YSn3 on N-terminated diamond(110) | ML-r²SCAN | interfacial energy 4.62 J m-2
K3TlSb2 (#72), temperature: 300 | ML-r2SCAN+rVV10 | average lattice thermal conductivity κ_L at 300 K without isotope scattering (Boltzmann transport equation, r2SCAN) 0.57 W/(m·K)